Crystal, Symmetry, Functional, Remark, Result
"P-3m1 ZrS₂ (0001) on a Pnma CaZrO₃ (010) substrate, coincidence cell 4", -, ML-r2SCAN+rVV10, this method failed a lab check, work of interfacial separation 0.49 J m-2
junction between PbZrO₃ and K₀.₅Na₀.₅NbO₃ grown on Ba₀.₅Ca₀.₅TiO₃(001), -, an ML model of a dielectric-dependent hybrid+SOC, this method failed a lab check, VBM of the first layer relative to the second layer 0.94 eV
ZrS₃ monolayer on a Pt (110) electrode, -, ML-r2SCAN+rVV10, -, energy per unit area to separate the interface into unrelaxed slabs 2.29 J m-2
SnCe₆Br₁₀, "I-4, no. 82", ML-HSE, -, predicted energy band gap 1.44 eV